Approximate values from a learned model for materials that may not exist

ML-r²SCAN run on amorphous Hf47Al39Ta14 oxide (remark: a learned potential made the glass) finished: static dielectric constant = 15.2